formula; symmetry; functional; result
triclinic Ni₃Mn₂Ti(VO₄)₆; P1, No. 1; ML-r²SCAN+U; valence-band hole effective mass 12.4 m_0
trigonal LaCrTiO₆; P3̄1c, No. 163; ML-r²SCAN+U; valence-band hole effective mass 3.5 m_0
monoclinic C₄H₈Cl₂NiN₂O₄; C2/c, No. 15; ML-r²SCAN+rVV10; valence-band hole effective mass 8.5 m_0
triclinic ordered RbSmSi₁.₅Ge₀.₅Se₂S₄; P1̄, No. 2; ML-r²SCAN+rVV10; valence-band hole effective mass 2.92 m_0
hexagonal Rb₂Te₂; P6₃/mmc, No. 194; ML-r²SCAN+rVV10; valence-band hole effective mass 1.33 m_0
monoclinic TlNi₂O₄; C2/c, No. 15; ML-r²SCAN; valence-band hole effective mass 2.77 m_0
Na2S2O8; P-1; ML-HSE06 with spin-orbit coupling where it matters, averaged at 300 K, over all directions; direction-averaged hole mass from HSE06 13.0 m_0
monoclinic K₃ScBr₆; C2, No. 5; ML-r²SCAN+rVV10; valence-band hole effective mass 7.1 m_0
monoclinic Be₇Ca₅Mo₄N₁₆; P2₁, No. 4; ML-r²SCAN; valence-band hole effective mass 2.96 m_0
monoclinic C₁₀H₁₃N₅OS; C2, No. 5; ML-r²SCAN+rVV10; valence-band hole effective mass 9.0 m_0
orthorhombic molybdenum oxytrifluoride; P2₁2₁2₁, No. 19; ML-r²SCAN+U; valence-band hole effective mass 6.3 m_0
UTc2O6; P42/nmc; ML-r²SCAN+U; valence-band hole effective mass 3.3 m_0
PaGaCuAsO6; C2/m; ML-r²SCAN, without spin-orbit coupling, averaged at 300 K, over all directions; direction-averaged hole mass 5.9 m_0
triclinic Sr₃Sn₂Se₅; P1, No. 1; ML-r²SCAN+rVV10; valence-band hole effective mass 0.42 m_0
monoclinic Ca₃CuNi₂(PO₄)₄; C2/c, No. 15; ML-r²SCAN+U; valence-band hole effective mass 12.4 m_0
monoclinic CsRe₃S₄Br₂; P2₁/c, No. 14; ML-r²SCAN+rVV10; valence-band hole effective mass 5.6 m_0
Rb4W2O6Se2·3H2O; C2/c; ML-r²SCAN; valence-band hole effective mass 19.5 m_0
tetragonal MgHg₂BeO₄; I4̄2m, No. 121; ML-r²SCAN; valence-band hole effective mass 1.61 m_0
BaTiF6; R-3m; ML-r²SCAN+rVV10; valence-band hole effective mass 3.16 m_0
monoclinic K₃Nd(PO₄)₂; P2₁/m, No. 11; ML-r²SCAN; valence-band hole effective mass 11.4 m_0
triclinic C₂₈H₂₂N₂O₁₈Y₂; P1̄, No. 2; ML-r²SCAN+rVV10; valence-band hole effective mass 14.1 m_0
triclinic S₅H₁₀Cl₃MoO₂; P1, No. 1; ML-r²SCAN+rVV10; valence-band hole effective mass 14.3 m_0
monoclinic KTl(CO₃)₂; C2/c, No. 15; ML-r²SCAN; valence-band hole effective mass 3.9 m_0
tetragonal Hg₃BeSe₄; I4̄2m, No. 121; ML-HSE06 with spin-orbit coupling where it matters, averaged at 300 K, over all directions; direction-averaged hole mass from HSE06 0.60 m_0
C15H16O4S; P-1; ML-r²SCAN+rVV10; valence-band hole effective mass 10.6 m_0
Cu2SnGePdS6; P1; ML-r²SCAN; valence-band hole effective mass 1.14 m_0
triclinic ordered KAgGeSe₁.₅S₁.₅; P1̄, No. 2; ML-r²SCAN+rVV10; valence-band hole effective mass 1.40 m_0
monoclinic Cs₂Li₂SnO₄; P2₁/c, No. 14; ML-r²SCAN+rVV10; valence-band hole effective mass 7.4 m_0
monoclinic C₂₂H₂₇F₂CoPb; C2, No. 5; ML-r²SCAN+rVV10; valence-band hole effective mass 16.4 m_0
Mg2MoO4; P4122; ML-r²SCAN+U; valence-band hole effective mass 8.6 m_0
hexagonal Y₁₇NiZr₆O₃₆; P6̄2c, No. 190; ML-r²SCAN; valence-band hole effective mass 8.2 m_0
Ge24H28Nd2O26; P-1; ML-r²SCAN+rVV10; valence-band hole effective mass 4.8 m_0